BaGaBi2 [P4/mmm] | ML-r²SCAN+rVV10 | bare plasma frequency ωpl 5.8 eV
Ni3Cu4Zn [C2/m] | ML-r²SCAN+rVV10, from the Fermi surface | ⟨ħω_p⟩ 5.2 eV
Sr3Ca3Ta10Nb12Al6Rh2 [Pm] | ML-DFT (r2SCAN) | bare plasma frequency ωpl 2.5 eV
NiAl5 [C2/m] | ML-DFT (r2SCAN) | bare plasma frequency ωpl 6.2 eV
La5Al8Zn4Ni2Pd8 [P-4m2] | ML-DFT (r2SCAN) | bare plasma frequency ωpl 3.9 eV
Sr16Nb3In4P3 [C2] | ML-DFT (r2SCAN) | bare plasma frequency ωpl 1.0 eV
HfFe3B2 [P6/mmm] | ML-DFT (r2SCAN) | bare plasma frequency ωpl 3.5 eV
Pd2AgBi [Fm-3m] | ML-DFT (r2SCAN) | bare plasma frequency ωpl 6.0 eV
Zr2Se3 [P2_1/m] | ML-r²SCAN+rVV10 | bare plasma frequency ωpl 1.2 eV
Mg10Sc18GaPt3 [Pnma] | ML-DFT (r2SCAN) | bare plasma frequency ωpl 1.4 eV
Nb6InBi [Pm-3] | ML-r²SCAN+rVV10 | bare plasma frequency ωpl 3.3 eV
Cu2Si4PdPt4 [Pmn2_1] | ML-DFT (r2SCAN) | bare plasma frequency ωpl 4.0 eV
LaYTh2N2 [Pmn2_1] | ML-DFT (r2SCAN) | bare plasma frequency ωpl 2.9 eV
Ag6NiGe [R-3] | ML-DFT (r2SCAN) | bare plasma frequency ωpl 5.0 eV
Cu2ZrSn [P6_3/mmc] | ML-DFT (r2SCAN) | r2SCAN plasma frequency 2.4 eV
LaCaRh4 [F-43m] | ML-DFT (r2SCAN) | bare plasma frequency ωpl 4.3 eV
KTa6Se8 [P-3] | ML-DFT (r2SCAN) | bare plasma frequency ωpl 2.0 eV
SrAuP3 [I4mm] | ML-DFT (r2SCAN) | bare plasma frequency ωpl 4.3 eV
W2CuSn [P3m1] | ML-DFT (r2SCAN) | bare plasma frequency ωpl 4.7 eV
GaZr4S8 [R-3m] | ML-r²SCAN+rVV10, from the Fermi surface | ⟨ħω_p⟩ 2.2 eV
AlPtMg4 [Cmcm] | ML-DFT (r2SCAN) | bare plasma frequency ωpl 5.4 eV
Cu6GaO8 [Fm-3m] | ML-r²SCAN+U | bare plasma frequency ωpl 1.0 eV
Sc2Cu2Ga [P4/mbm] | ML-DFT (r2SCAN) | bare plasma frequency ωpl 4.2 eV
LaTiCr3NiP5 [Cmme] | ML-DFT (r2SCAN) | bare plasma frequency ωpl 1.9 eV
Ti13Re2C12O [P-6m2] | ML-DFT (r2SCAN) | bare plasma frequency ωpl 2.6 eV
Hf2MoPd [Fm-3m] | ML-DFT (r2SCAN) | bare plasma frequency ωpl 3.9 eV
Y2Zr18Te4P11 [R3m] | ML-r²SCAN, from the Fermi surface | ⟨ħω_p⟩ 2.1 eV
LaHfU2TcPd [P4mm] | ML-r²SCAN+D4, from the Fermi surface | ⟨ħω_p⟩ 2.8 eV
IrNb2Fe [P2_1/m] | ML-DFT (r2SCAN) | bare plasma frequency ωpl 3.2 eV
Sr2Ca2La3ScSe8 [P2/m] | ML-r²SCAN+rVV10 | bare plasma frequency ωpl 3.5 eV
SrZr3N4 [C2/m] | ML-DFT (r2SCAN) | bare plasma frequency ωpl 4.8 eV
Zr2RuPd2 [I4/mmm] | ML-DFT (r2SCAN) | bare plasma frequency ωpl 4.2 eV